Machine-learning estimates, not calculations

| Formula | Method | Remark | Interfacial work of separation [J m⁻²] |
|---|---|---|---|
| sodium(110) [Im3̄m] on top of Pt₃Te₄(0001) [R3̄m] | ML-estimated r2SCAN+rVV10 | - | 1.02 |
| yttrium disilicide (001) [I4₁/amd] on top of YAg(110) [Pm3̄m] | ML-estimated r2SCAN+rVV10 | - | 2.34 |
| sodium sulfide (111) [Fm3̄m] on top of magnesium antimonide (0001) [P3̄m1] | ML-estimated r2SCAN+rVV10 | - | 0.92 |
| cadmium(0001) [P6₃/mmc] on top of copper dialuminide (110) [I4/mcm] | ML-estimated r2SCAN+rVV10 | - | 1.33 |
| SrNb₄O₆(001) [P4/mmm] on top of calcium telluride (100) [Fm3̄m] | ML-estimated r2SCAN+rVV10 | this method failed a lab check: work of separation | 0.69 |
| Cmcm ZrSi2(021) on Pnma Sr2Ge(100) | ML-estimated r2SCAN+rVV10 | this method failed a lab check: work of separation | 1.1 |
| C2/c ZrMo2O8(001) on Pnma LaFeO3(100) | ML-estimated r2SCAN+rVV10 | - | 1.3 |
| TbHg(111) [Pm3̄m] on top of CaMg₂Sb₂(0001) [P3̄m1] | ML-estimated r2SCAN+rVV10 | this method failed a lab check: work of separation | 1.31 |
| titanium nitride (100) [Fm3̄m] on top of Sr₂PdO₃(101) [Immm] | ML-estimated r2SCAN+rVV10 | this method failed a lab check: work of separation | 1.17 |
| copper gallium sulfide (101) [I4̄2d] on top of barium hexafluoronickelate(IV) (112̄0) [R3̄m] | ML-estimated r2SCAN+rVV10 | - | 0.66 |
| niobium-germanium(110) [Pm3̄n] on top of Nb₂AlC(0001) [P6₃/mmc] | ML-estimated r2SCAN+rVV10 | - | 4.43 |
| LaAsTe(001) [Pnma] on top of calcium sulfide (100) [Fm3̄m] | ML-estimated r2SCAN+rVV10 | - | 0.83 |
| tin telluride (111) [Fm3̄m] on top of potassium lutetium sulfide (101̄4) [R3̄m] | ML-estimated r2SCAN+rVV10 | - | 0.38 |
| PtSb(101̄0) [P6₃/mmc] on top of boron arsenide (110) [F4̄3m] | ML-estimated r2SCAN+rVV10 | this method failed a lab check: work of separation | 0.67 |
| V₆C₅(0001) [P3₁12] on top of cadmium selenide (111)A [F4̄3m] | ML-estimated r2SCAN+rVV10 | this method failed a lab check: work of separation | 1.79 |
| iridium(111) [Fm3̄m] on top of cadmium sulfide (101̄0) [P6₃mc] | ML-estimated r2SCAN+rVV10 | this method failed a lab check: work of separation | 1.68 |
| R-3m GaGeTe(0001) on F-43m BeTe(111)B | ML-estimated r2SCAN+rVV10 | - | 0.19 |
| vanadium aluminum carbide (0001) [P6₃/mmc] on top of LuPd(100) [Pm3̄m] | ML-estimated r2SCAN+rVV10 | - | 3.63 |
| Cu₁₅Si₄(100) [I4̄3d] on top of yttrium antimonide (100) [Fm3̄m] | ML-estimated r2SCAN+rVV10 | - | 1.68 |
| uranium trioxide (100) [Pm3̄m] on top of lead zirconate (001) [Pbam] | ML-estimated r2SCAN+rVV10 | - | 1.28 |
| interface between rhodium(001) and molybdenum disilicide-type tungsten disilicide (001) | ML-estimated r2SCAN+rVV10 | this method has passed no lab check, and failed one on pairs that react | 5.58 |
| Ba₃SnO(100) [Pm3̄m] on top of Gd₂BiO₂(001) [I4/mmm] | ML-estimated r2SCAN+rVV10 | - | 1.79 |
| Im-3m Mo(100) on I41md TaAs(001) | ML-estimated r2SCAN+rVV10 | - | 4.89 |
| vanadium(110) [Im3̄m] on top of AgScO₂(0001) [R3̄m] | ML-estimated r2SCAN+rVV10 | this method failed a lab check: work of separation | 2.19 |
| PtSn(101̄0) [P6₃/mmc] on top of gadolinium scandate (100) [Pnma] | ML-estimated r2SCAN+rVV10 | this method failed a lab check: work of separation | 1.18 |
| indium(001) [I4/mmm] on top of cobalt monogermanide (110) [C2/m] | ML-estimated r2SCAN+rVV10 | - | 2.39 |
| tin(100) [I4₁/amd] on top of Ba₃Nb₂O₈(011̄2) [R3̄m] | ML-estimated r2SCAN+rVV10 | this method failed a lab check: work of separation | 0.53 |
| P-3m1 Tm2O2S(0001) on P-3m1 Li2CeN2(0001) | ML-estimated r2SCAN+rVV10 | - | 1.43 |
| interface between zirconium(0001) and MnP-type nickel monosilicide (111) | ML-estimated r2SCAN+rVV10 | this method has passed no lab check, and failed one on pairs that react | 4.26 |
| Pa-3 PdAs2(100) on P-6m2 TaN(10-10) | ML-estimated r2SCAN+rVV10 | - | 0.98 |
| Imm2 Cu2SnTe3(010) on I4/mcm Ta5Si3(110) | ML-estimated r2SCAN+rVV10 | - | 2.58 |
| P-4m2 InGaP2(100) [zincblende (110)] on P4/nmm ThOTe(001) | ML-estimated r2SCAN+rVV10 | - | 0.26 |